According to ML-r2SCAN+U shifted to the HSE06 gap, GaCrBr2F (Pmn2_1, orthorhombic) has a refractive index along the c axis at 589 nm of 2.15.